Properties predicted by machine learning for real and hypothetical materials.

ML-r2SCAN+rVV10 gives monoclinic K2TeSe2 (No. 4) an enthalpy of formation of -0.95 eV per atom.

ML-r2SCAN gives monoclinic Cr3GaSe5(11-2) surface (No. 12) a specific surface energy of 0.44 J/m2.

ML-r2SCAN+rVV10 gives the BiOI monolayer/Ca2N interface an unrelaxed W_sep of 1.36 J/m2.

ML-r2SCAN with HSE06's shift gives amorphous 46.5ZrO2-23.8HfO2-21.6TiO2-8.1La2O3 (mol%) (remark: a learned potential made the glass; this method failed a lab check) an estimated Tauc optical gap of 4.50 eV.

an ML model of a dielectric-dependent hybrid with spin–orbit coupling gives the interface of LaAl0.25Sc0.75O3 with YSc0.5In0.5O3 grown on LaInO3(001) (remark: this method failed a lab check) an electron barrier from LaAl0.25Sc0.75O3 into YSc0.5In0.5O3 of -0.09 eV.

ML-HSE06 with spin–orbit coupling predicts that the interface of MgZnO (18.75% Mg) with Mg0.1875Cd0.0625Zn0.75O grown on In0.375Al0.625N(0001) (remark: this method failed a lab check) has a hole barrier from Mg0.1875Zn0.8125O into Mg0.1875Cd0.0625Zn0.75O of -0.03 eV.

ML-r2SCAN predicts that orthorhombic Cu12GaAl2Ba (No. 72) has a plasma energy of 4.68 eV.

ML-r2SCAN predicts that La3VGa2O10 (Cc) (at 300 K) has a phonon thermal conductivity of the isotopically pure crystal of 1.57 W m⁻¹ K⁻¹.

ML-r2SCAN+rVV10 gives the (100) surface of Bi2AlO5 (C2/c) an IP of 5.48 eV.

ML-r2SCAN+rVV10 predicts that the TiS3 monolayer/TaS2 interface has an unrelaxed W_sep of 0.30 J/m2.

ML-r2SCAN gives tetragonal ZnNb5B2(001) surface (No. 140) an electron work function of 4.34 eV.

ML-r2SCAN+rVV10 with HSE06 band edges predicts that YGe3(010) on InN(10-10), fit 2 (remark: this method failed a lab check) has a Schottky barrier Φ_n of -0.86 eV.

ML-HSE06 predicts that cubic YLiCs2F6 (No. 225) has an estimated band gap of 9.47 eV.

ML-HSE06 with spin–orbit coupling gives the interface of SiGe (46.875% Ge) with Si0.15625Ge0.75Sn0.09375 grown on Si(001) (remark: this method failed a lab check) a hole barrier from Si0.53125Ge0.46875 into Si0.15625Ge0.75Sn0.09375 of -0.61 eV.

ML-r2SCAN with HSE06's shift predicts that amorphous Si32Sb30Te20Se18 (remark: a learned potential made the glass; this method failed a lab check) has an estimated Tauc optical gap of 0.79 eV.

ML-r2SCAN gives monoclinic InIrLa2 (No. 11) an estimated band gap of 0.00 eV.

an ML model of the study of adsorption in HSE06+D4 (starting from r2SCAN's structures) predicts that rhombohedral Co20Te7(01-12) surface (No. 148) has an adsorption energy of hydrogen from HSE06 with the D4 dispersion correction of -0.65 eV.

ML-r2SCAN with HSE06 band edges gives Sr-site Li in orthorhombic ZnSrOSe (No. 62) (in the growth that favours it most) (remark: further charges may be stable) a ΔH_f (E_F = E_VBM + E_g/2) of 0.79 eV.

ML-r2SCAN+rVV10 gives amorphous 65.8Ta2O5-14.4B2O3-19.8HfO2 (mol%) (remark: a learned potential made the glass) a tensile modulus of 89 GPa.

ML-r2SCAN gives triclinic AuAgTe4 (No. 2) a compression modulus of 28.7 GPa.

ML-r2SCANh gives tetragonal Ba2Ge7O16 (No. 119) a high-frequency dielectric constant ε_∞ of 3.10.

ML-r2SCAN predicts that orthorhombic La4SrRaO8 (No. 26) has a high-frequency dielectric constant ε_∞ of 4.15.

ML-r2SCAN+rVV10 with HSE06 band edges gives the ZrSe2 monolayer/TiN(100) interface (remark: this method failed a lab check) a Schottky barrier Φ_n of 0.18 eV.

ML-r2SCAN gives tetragonal In2PtRh3La2 (No. 136) an estimated band gap of 0.00 eV.